Q: What does ML-DFT (r2SCAN) give for Mn$_{2}$Fe$_{3}$Si in P6$_{3}$/mmc?
A: The magnetic polarization J is 1.450 T.

Q: What does ML-DFT (r2SCAN) give for ScVPt$_{6}$ in P4/mmm?
A: The ρλ product along the least favorable axis is 19.8 ×10⁻¹⁶ Ω m².

Task: estimate the ML-DFT (r2SCAN) result for La$_{6}$Ga$_{3}$Co$_{4}$Ge$_{9}$Pt$_{13}$ in P2$_{1}$.
Answer: imaginary part of the interband dielectric function at 0.5 eV 61

Task: estimate the ML-r²SCAN+SOC result for C20H15NO3 in P-1.
Answer: r2SCAN+SOC band gap 2.44 eV

Task: estimate the ML-r²SCAN+rVV10 shifted to the HSE06 gap result for Rb$_{2}$MgCdBiP$_{7}$ in P$\bar{6}$m2.
Answer: direct absorption edge (α = 1 μm⁻¹) 1.76 eV

Q: What does ML-DFT (r2SCAN) give for Ag$_{2}$CaO$_{4}$ in Fddd?
A: The magnetic moment per atom is 0.000 μB/atom.

Task: estimate the ML-DFT (r2SCAN) result for Ti$_{5}$Mn$_{6}$Al in Immm.
Answer: second-order elastic constant C$_{13}$ 43 GPa

Q: What does ML-DFT (r2SCAN) give for ZnNa<sub>2</sub>GeS<sub>4</sub> in Pc, no. 7 (at 300 K)?
A: The LTC along the c-axis is 2.12 W/m-K.

Q: What does ML-DFT (r2SCAN) give for Ca$_{2}$Rh$_{6}$P$_{5}$ in I4/mmm (remark: probably metallic, and in good metals electrons carry most of the heat)?
A: The κ$_{min}$ is 1.16 W/m-K.

Task: estimate the ML-DFT (r2SCAN) result for Y$_{3}$Te$_{9}$Rh$_{2}$ in Immm.
Answer: resistivity–mean free path product (ρλ) 38.4 ×10⁻¹⁶ Ω m²

Task: estimate the ML-DFT (r2SCAN) result for SrZn$_{2}$P$_{2}$ in P$\bar{3}$m1.
Answer: F$_{vib}$(200 K) 12.3 meV atom⁻¹

Task: estimate the ML-DFT (r2SCAN) result for Sr$_{2}$CoTiN in P4/mmm.
Answer: second-order elastic constant C$_{44}$ 24.4 GPa

Task: estimate the ML-DFT (r2SCAN) result for MoScNiPt in Pmmm.
Answer: atomization energy per atom 5.48 eV per atom

Task: estimate the ML-DFT (r2SCAN) result for Sc24Mo4C6N9O3 in I4/mcm.
Answer: R at λ = 633 nm 42.1 %

Q: What does ML-r²SCAN+rVV10 give for Zn$_{2}$Sc$_{2}$Se$_{5}$ in P$\bar{3}$m1?
A: The F$_{vib}$(100 K) is 23.7 meV atom⁻¹.

Q: What does ML-DFT (r2SCAN) give for La$_{9}$Hf$_{3}$Mg$_{6}$Ag$_{3}$Pd$_{2}$Pt$_{10}$ in Amm2?
A: The second-order elastic constant C$_{44}$ is 28.1 GPa.